## Mg3IrAu2Al3 in P-62m
ML-r²SCAN results
elastic constant (C11): 173 GPa

## MgPd(PO4)2 in P-3
ML-r²SCAN results
elastic constant (C11): 151 GPa

## Zn4Gd3 in I-43d
ML-r2SCAN+rVV10 results
elastic constant (C11): 102 GPa

## Mn2Fe3Ru in P63/mmc
ML-r²SCAN results
elastic constant (C11): 227 GPa

## Hf2Nb3Bi2 in C2/m
ML-r²SCAN results
elastic constant (C11): 152 GPa

## Ca6Sb2PN in P21/c
ML-r2SCAN+rVV10 results
elastic constant (C11): 91 GPa

## CaAu2Zn2 in I4/mmm
ML-r²SCAN results
elastic constant (C11): 87 GPa

## Hf2SnPt in Amm2
ML-r²SCAN results
elastic constant (C11): 207 GPa

## Ba6Sb2PN in P21/c
ML-r2SCAN+rVV10 results
elastic constant (C11): 52 GPa

## Y8MnCrGa2Ni7 in P-4
ML-r²SCAN results
elastic constant (C11): 122 GPa

## Mg2InAg2PdPt2 in I4/mmm
ML-r²SCAN results
elastic constant (C11): 174 GPa

## CuCrHfS4 in Imma
ML-r²SCAN results
elastic constant (C11): 153 GPa

## Mn3Ac2Sb3O14 in C2/m
ML-r2SCAN+U results
elastic constant (C11): 271 GPa

## Zr16Co6Re2Au3 in I4/mcm
ML-r²SCAN results
elastic constant (C11): 200 GPa

## Au3Zn4 in C2/m
ML-r²SCAN results
elastic constant (C11): 153 GPa

## SrMgOs2In2 in R3m
ML-r²SCAN results
elastic constant (C11): 141 GPa